# Values estimated by a neural network for known or invented materials

With ML-r2SCAN meta-GGA, we obtain for tetragonal BiRu2Ge2 (I4/mmm) a resistivity ρ at 300 K of 24.0 micro-ohm cm.

Calculations on the BaHCl(001)/SrY2O4(100) heterojunction with ML-r2SCAN+rVV10 with HSE06 band edges yield a barrier height for holes going from BaHCl to SrY2O4 of -0.56 eV.

Calculations on amorphous Hf72Mg17Zr11 oxide with ML-r2SCAN+rVV10 (remark: a learned potential made the glass) yield an elastic modulus (E) of 147 GPa.

With ML-HSE06 with spin–orbit coupling, we obtain for the InP/AlAsSb (Sb fraction 0.4375) heterojunction (substrate: GaAs(110)) (remark: this method failed a lab check) a barrier height for electrons going from InP to AlAs0.5625Sb0.4375 of 0.11 eV.

Calculations on orthorhombic ErNbC2 (Pnma) with ML-r2SCAN meta-GGA yield a formation energy per atom of -0.58 eV per atom.

Calculations on the (201) face of tetragonal LaIrC (P42/mmc) with ML-r2SCAN meta-GGA yield an E_vac − EF of 2.91 eV.

Calculations on v_Sn migration in monoclinic Y2CuSn2 (C2/m) (path: the easiest) with ML-r2SCAN on a learned potential's paths yield an activation barrier for hopping of 0.84 eV.

With ML-r2SCAN meta-GGA, we obtain for Nb in dilute solid solution in cubic iridium (Fm-3m) a solution energy relative to the elemental solute of -2.17 eV.

With ML-r2SCAN+rVV10, we obtain for tetragonal Sr2InHfSb4 (I-4m2) a predicted band-gap energy of 0.00 eV.

Calculations on orthorhombic Cs2PdO2 (C2221) with ML-r2SCAN meta-GGA yield a total (electronic + ionic) dielectric constant of 9.9.

Calculations on N on O's site in Zn2SnO4 (P4122) with ML-HSE06 hybrid DFT (remark: further charges may be stable) yield a (0/−1) level relative to the valence band maximum of 1.81 eV.

With ML-r2SCAN+rVV10 with HSE06 band edges, we obtain for the BaCl2(001)/GaAs(110) heterojunction a barrier height for holes going from BaCl2 to GaAs of -3.03 eV.

Calculations on amorphous Y0.8Si0.2O1.6 on SiGe with ML-r2SCAN with hybrid band edges (remark: a learned potential made the glass; this method failed a lab check) yield a conduction band offset (CBO, Y0.8Si0.2O1.6 minus SiGe) of 2.32 eV.

Calculations on rhombohedral Mg2Ta4Rh6CN6 (R3m) with ML-r2SCAN meta-GGA yield an unscreened plasma frequency of 4.04 eV.

With ML-HSE06 hybrid DFT, we obtain for orthorhombic Eu4LaO (Pmn21) a predicted band-gap energy of 0.00 eV.

Calculations on the NbB2/α-Ga2O3(11-20) interface with ML-r2SCAN meta-GGA yield an interfacial energy σ of -0.02 J/m2.

With ML-r2SCAN meta-GGA, we obtain for Zr2Rh on GaN(10-10) an interfacial energy σ of -0.74 J/m2.

Calculations on orthorhombic Mg3CaSe4 (Cmmm) with ML-r2SCAN+rVV10 yield a hole eff. mass of 0.82 m_0.

With ML-r2SCAN+rVV10, we obtain for melt-quenched amorphous Pb0.68Hf0.19La0.13O1.255 (remark: a learned potential made the glass) a formation energy per atom of -2.18 eV per atom.

Calculations on H in an interstitial position in monoclinic silicon dioxide (C2/c) with an ML model of the study of a defect (r2SCAN, against HSE06's band edges) (remark: further charges may be stable) yield an E_form (mid-gap Fermi level, growth conditions favoring the defect) of 1.98 eV.

With ML-r2SCAN meta-GGA, we obtain for Ru in dilute solid solution in hexagonal zirconium (P63/mmc) a solution energy relative to the elemental solute of 0.43 eV.

Calculations on the (100) face of monoclinic Ga8I21Br3Cl48 (C2/c) with ML-r2SCAN+rVV10 yield a VBM depth below vacuum of 6.61 eV.

With ML-r2SCAN meta-GGA, we obtain for rhombohedral Y2B4Mo3Au2 (R3m) a formation energy per atom of -0.48 eV per atom.

With ML-r2SCAN meta-GGA, we obtain for the (31-1) face of monoclinic KCaPO4 (Cm) (from the bulk band edges) a VBM depth below vacuum of 6.26 eV.